According to ML-r2SCAN+rVV10, melt-quenched amorphous Si₃₂.₉Al₁₀.₄O₇.₄N₄₉.₃ (remark: a learned potential made the glass) has a formation energy of -1.36 eV atom⁻¹.

According to ML-RPBE, the (112) ZrPd₅Al surface [P4/mmm] has a RPBE ΔE_ads(*H) of -0.51 eV.

According to ML-r2SCAN and r2SCAN+rVV10, Eu3TeI3Br [P21/m] has an εs of 8.9.

At the ML-DFT-r2SCAN level, Zn₅Cu₄Ni₆Sn₅ [I4/mmm] shows a bulk modulus B of 127 GPa.

According to ML-DFT-r2SCAN, a neutral Cu vacancy (V(Cu)) in Cu₃Mo₂O₉ [Pnma] (Cu-rich regime) has an E_f of 3.20 eV.

According to ML-r2SCAN+rVV10, ordered Sr₆BiSb₂As₀.₅P₀.₅ [P1̄] has a shear modulus of elasticity of 17.4 GPa.

At the ML-r2SCAN+rVV10 with HSE06 band edges level, the monolayer PdS₂/ZrSiS interface (remark: this method failed a lab check) shows a ΦBn of 0.83 eV.

At the ML-r2SCAN with HSE06's shift level, amorphous Hf65Si31Fe4 oxide (remark: a learned potential made the glass; this method failed a lab check) shows an estimated Tauc bandgap Eg of 5.33 eV.